# Learned estimates of DFT results (not first-principles results)

ML-r2SCAN run on amorphous As37Ge17Te46 (remark: a learned potential made the glass) finished: zero-frequency dielectric constant = 20.8
ML-r2SCAN run on glassy Ta2O5–ZrO2–ZnO (25.8 mol% Ta2O5, 49.1 mol% ZrO2, 25.2 mol% ZnO) (remark: a learned potential made the glass) finished: zero-frequency dielectric constant = 20.6
ML-r2SCAN run on glassy Y0.48Si0.34B0.18O0.67N0.67 (remark: a learned potential made the glass) finished: zero-frequency dielectric constant = 14.0
ML-r2SCAN run on glassy SnO2–In2O3–Al2O3 (68.4 mol% SnO2, 16.4 mol% In2O3, 15.1 mol% Al2O3) (remark: a learned potential made the glass) finished: zero-frequency dielectric constant = 13.9
ML-r2SCAN run on amorphous Ge68Ga26Si6 oxide (remark: a learned potential made the glass) finished: zero-frequency dielectric constant = 6.93
ML-r2SCAN run on glassy HfO2–Al2O3–Ta2O5 (71.8 mol% HfO2, 20.5 mol% Al2O3, 7.7 mol% Ta2O5) (remark: a learned potential made the glass) finished: zero-frequency dielectric constant = 16.0
ML-r2SCAN run on glassy ZrO2–La2O3–SiO2 (58.4 mol% ZrO2, 24.2 mol% La2O3, 17.4 mol% SiO2) (remark: a learned potential made the glass) finished: zero-frequency dielectric constant = 21.4
ML-r2SCAN run on amorphous Al58Hf22P20 oxide (remark: a learned potential made the glass) finished: zero-frequency dielectric constant = 8.9
ML-r2SCAN run on amorphous Sn60Ba40 oxide (remark: a learned potential made the glass) finished: zero-frequency dielectric constant = 13.7
ML-r2SCAN run on glassy HfO2–ZrO2–SrO (64 mol% HfO2, 29 mol% ZrO2, 7 mol% SrO) (remark: a learned potential made the glass) finished: zero-frequency dielectric constant = 19.9
ML-r2SCAN run on glassy Ag27Ge15S58 (at.%) (remark: a learned potential made the glass) finished: zero-frequency dielectric constant = 12.4
ML-r2SCAN run on glassy ZrO2–SiO2–La2O3 (63.5 mol% ZrO2, 30.7 mol% SiO2, 5.8 mol% La2O3) (remark: a learned potential made the glass) finished: zero-frequency dielectric constant = 16.7